| compound | theory | remark | conduction band discontinuity ΔEc (positive if higher in the second layer) [eV] |
|---|---|---|---|
| Pb₀.₅Ca₀.₅SnO₃/K₀.₅Ag₀.₅Ta₀.₅Nb₀.₅O₃ heterojunction grown on SrTiO₃(001) | an ML model of a dielectric-dependent hybrid + spin-orbit coupling | this method failed a lab check | -1.05 |
| β-Al0.75In0.5Ga0.75O3/β-AlIn0.5Ga0.5O3 on β-Ga2O3(010) | an ML model of a dielectric-dependent hybrid + spin-orbit coupling | this method failed a lab check | 0.08 |
| β-Al₁.₅In₀.₂₅Ga₀.₂₅O₃/β-AlGaO₃ heterojunction grown on β-In₀.₂₅Ga₁.₇₅O₃(010) | an ML model of a dielectric-dependent hybrid + spin-orbit coupling | this method failed a lab check | 0.07 |
| β-AlGa₀.₅In₀.₅O₃/β-Ga₁.₂₅Al₀.₇₅O₃ heterojunction grown on β-Al₀.₇₅Ga₁.₂₅O₃(001) | an ML model of a dielectric-dependent hybrid + spin-orbit coupling | this method failed a lab check | 0.61 |
| Pb₀.₅Ca₀.₅SnO₃/YLuO₃ heterojunction grown on Sr₀.₅Pb₀.₅TiO₃(001) | an ML model of a dielectric-dependent hybrid + spin-orbit coupling | this method failed a lab check | 2.82 |
| KTaO3/NaTa0.25Nb0.75O3 on K0.5Ag0.5NbO3(001) | an ML model of a dielectric-dependent hybrid + spin-orbit coupling | this method failed a lab check | -0.29 |
| SrTi₀.₅Hf₀.₅O₃/SrSnO₃ heterojunction grown on CaHfO₃(001) | an ML model of a dielectric-dependent hybrid + spin-orbit coupling | this method failed a lab check | -0.80 |
| β-Ga₁.₂₅Al₀.₇₅O₃/β-In₀.₅Al₀.₅GaO₃ heterojunction grown on β-Ga₂O₃(−201) | an ML model of a dielectric-dependent hybrid + spin-orbit coupling | this method failed a lab check | -0.49 |
| Ba₀.₅Sr₀.₅Sn₀.₅Ge₀.₅O₃/Sr₀.₅Ba₀.₅TiO₃ heterojunction grown on Ba₀.₅Sr₀.₅TiO₃(001) | an ML model of a dielectric-dependent hybrid + spin-orbit coupling | this method failed a lab check | 1.10 |
| Ba0.5Ca0.5Hf0.25Sn0.75O3/AgNbO3 on PbSn0.75Ti0.25O3(001) | an ML model of a dielectric-dependent hybrid + spin-orbit coupling | this method failed a lab check | -1.58 |
| SrTi₀.₂₅Hf₀.₇₅O₃/BaGeO₃ heterojunction grown on LaScO₃(001) | an ML model of a dielectric-dependent hybrid + spin-orbit coupling | this method failed a lab check | -2.69 |
| SrGeO₃/YLu₀.₂₅In₀.₇₅O₃ heterojunction grown on KTaO₃(001) | an ML model of a dielectric-dependent hybrid + spin-orbit coupling | this method failed a lab check | 3.14 |
| Ba0.5Pb0.5ZrO3/AgNbO3 on BaSn0.5Ge0.5O3(001) | an ML model of a dielectric-dependent hybrid + spin-orbit coupling | this method failed a lab check | -1.77 |
| β-Ga₂O₃/β-In₀.₅Al₀.₅GaO₃ heterojunction grown on β-AlIn₀.₅Ga₀.₅O₃(010) | an ML model of a dielectric-dependent hybrid + spin-orbit coupling | this method failed a lab check | -0.05 |
| YSc₀.₅Al₀.₅O₃/Na₀.₅K₀.₅NbO₃ heterojunction grown on Ca₀.₅Pb₀.₅Zr₀.₅Hf₀.₅O₃(001) | an ML model of a dielectric-dependent hybrid + spin-orbit coupling | this method failed a lab check | -3.31 |
| PbSn₀.₇₅Zr₀.₂₅O₃/CaSnO₃ heterojunction grown on YInO₃(001) | an ML model of a dielectric-dependent hybrid + spin-orbit coupling | this method failed a lab check | 0.04 |
| Ag₀.₅K₀.₅TaO₃/BiSc₀.₇₅Al₀.₂₅O₃ heterojunction grown on SrTiO₃(001) | an ML model of a dielectric-dependent hybrid + spin-orbit coupling | this method failed a lab check | 0.54 |
| Sr₀.₅Ca₀.₅Zr₀.₇₅Hf₀.₂₅O₃/SrTi₀.₂₅Sn₀.₇₅O₃ heterojunction grown on BiAl₀.₅Sc₀.₅O₃(001) | an ML model of a dielectric-dependent hybrid + spin-orbit coupling | this method failed a lab check | -0.67 |
| β-Al0.25In0.5Ga1.25O3/β-Al1.5Ga0.5O3 on β-Ga2O3(001) | an ML model of a dielectric-dependent hybrid + spin-orbit coupling | this method failed a lab check | 1.44 |
| SrHfO₃/AgTaO₃ heterojunction grown on SrSnO₃(001) | an ML model of a dielectric-dependent hybrid + spin-orbit coupling | this method failed a lab check | -2.13 |
| Ca₀.₅Pb₀.₅Zr₀.₅Hf₀.₅O₃/KTaO₃ heterojunction grown on LaGaO₃(001) | an ML model of a dielectric-dependent hybrid + spin-orbit coupling | this method failed a lab check | -1.86 |
| Pb₀.₅Ca₀.₅TiO₃/AgNbO₃ heterojunction grown on SrTiO₃(001) | an ML model of a dielectric-dependent hybrid + spin-orbit coupling | this method failed a lab check | -0.68 |
| SrTiO₃/CaSnO₃ heterojunction grown on NdGaO₃(001) | an ML model of a dielectric-dependent hybrid + spin-orbit coupling | this method failed a lab check | 0.75 |
| PbHf0.75Sn0.25O3/Sr0.5Pb0.5Zr0.5Ge0.5O3 on PbHf0.75Sn0.25O3(001) | an ML model of a dielectric-dependent hybrid + spin-orbit coupling | this method failed a lab check | 0.82 |
| β-Al1.5In0.25Ga0.25O3/β-Al0.5In0.25Ga1.25O3 on β-Al1.5Ga0.5O3(010) | an ML model of a dielectric-dependent hybrid + spin-orbit coupling | this method failed a lab check | -0.79 |
| La₀.₅Bi₀.₅Al₀.₇₅Sc₀.₂₅O₃/CaTi₀.₅Hf₀.₅O₃ heterojunction grown on SrTiO₃(001) | an ML model of a dielectric-dependent hybrid + spin-orbit coupling | this method failed a lab check | 0.19 |
| AgNb₀.₅Ta₀.₅O₃/NaSbO₃ heterojunction grown on SrTiO₃(001) | an ML model of a dielectric-dependent hybrid + spin-orbit coupling | this method failed a lab check | -0.82 |
| PbHfO₃/SrSn₀.₂₅Hf₀.₇₅O₃ heterojunction grown on PrScO₃(001) | an ML model of a dielectric-dependent hybrid + spin-orbit coupling | this method failed a lab check | 1.94 |
| K0.5Ag0.5NbO3/PbZr0.75Hf0.25O3 on Ba0.5Ca0.5GeO3(001) | an ML model of a dielectric-dependent hybrid + spin-orbit coupling | this method failed a lab check | 0.88 |
| SrHfO3/Sr0.5Ca0.5HfO3 on NdScO3(001) | an ML model of a dielectric-dependent hybrid + spin-orbit coupling | this method failed a lab check | 0.11 |
| SrHfO₃/NaSbO₃ heterojunction grown on NdGaO₃(001) | an ML model of a dielectric-dependent hybrid + spin-orbit coupling | this method failed a lab check | -3.36 |
| KSb₀.₂₅Ta₀.₇₅O₃/LaAlO₃ heterojunction grown on Sr₀.₅Pb₀.₅TiO₃(001) | an ML model of a dielectric-dependent hybrid + spin-orbit coupling | this method failed a lab check | 1.58 |